Estimates, from a fitted model

EuRu2Ge2 features an ML-estimated elastic stiffness c_33 of 130 GPa.